Every entry in this file is a machine-learned estimate of what the listed functional would return, not a calculated or measured result. Some random noise has been added.

Checked the surrogate r2SCAN+rVV10 interfacial work of separation for the TiN(001)-on-HfO2(101) (tetragonal zirconia structure) interface carrying F at 0.60 monolayer coverage (remark: this method failed a lab check: a work of adhesion's change between two substrates) and got about 0.3 J m⁻².
We consider the Al2V cluster in silicon after capturing F at an interstitial site (remark: all defects neutral), for which the surrogate hybrid DFT (HSE06) interstitial trapping energy is 3.32 eV.
Note on an interstitial manganese atom adjacent to an interstitial gold atom in zinc-blende GeSi (chemically ordered alloy): binding energy (positive if they attract) (between neutral defects) with surrogate hybrid DFT (HSE06) is 1.16 eV.
Using surrogate hybrid DFT (HSE06), we find that the association energy (neutral pair from neutral constituents, energy released on pairing) for a vacancy of Ga next to Al on Ga's site in zinc-blende GaP (F-43m) is 0.15 eV.
